- ordered SiSe0.4S1.6 [No. 72], Se(i), optimal growth conditions for forming the defect: ML-r2SCAN+rVV10 with HSE06 band edges (remark: further charges may be stable) formation energy with the Fermi level at midgap 0.90 eV
- TaCaN2 (0 0 1) surface [No. 11]: ML-r2SCAN+rVV10 workfunction 2.95 eV
- BiHgCuS3 [No. 11]: ML-r2SCAN+rVV10 electron effective mass m* 0.36 m0
- Be [Fm-3m], dilute Mn solute: ML-r²SCAN impurity solution energy relative to its pure element 0.33 eV
- amorphous S52Nb26Hf22 oxide: ML-r2SCAN with HSE06's shift (remark: a learned potential made the glass; this method failed a lab check) estimated Tauc optical gap 4.34 eV
- Cd0.3125Mg0.6875S0.625Te0.375/Al0.25Ga0.75As0.9375P0.0625 interface (substrate: GaAs(001)): ML-HSE06 with spin–orbit coupling (remark: this method failed a lab check) valence band offset Ev(Cd0.3125Mg0.6875S0.625Te0.375) − Ev(Al0.25Ga0.75As0.9375P0.0625) -0.46 eV
- TiS3 monolayer/W(100) interface: ML-r2SCAN+rVV10 rigid work of separation 6.12 J/m²
- La8Ta8FeNi7 [P4/mmm], (001) surface: ML-RPBE RPBE adsorption energy of Cl -2.66 eV
- CaFe2O4-type Co2CaO4: ML-r²SCAN ε_elec from r2SCAN 7.28
- ordered Mg0.5Cd0.5Se [No. 15]: ML-r2SCAN+rVV10 formation energy per atom -1.03 eV per atom
- BaMoO4 [I41/a], C on O's site, in the growth that favours it most: ML-r2SCAN with HSE06 band edges (remark: further charges may be stable) formation energy with the Fermi level at midgap 3.63 eV
- Ba3RbGeO4F5 [No. 56]: ML-r²SCAN low-frequency dielectric constant 9.6
- amorphous 66Nb2O5-17P2O5-17K2O (mol%): ML-r2SCAN+rVV10 (remark: a learned potential made the glass) mass per unit volume 3.77 g/cm³
- HfFeLaCaO6 [No. 7]: ML-r2SCAN+U estimated band gap 2.83 eV
- hexagonal BaAg5(10-10) on cubic MgTe2(100): ML-r2SCAN+rVV10 (remark: this method failed a lab check) work of separation W_sep 1.31 J/m²
- V3Ir on AlGaN2(000-1): ML-r²SCAN interface energy E_int 1.32 J/m²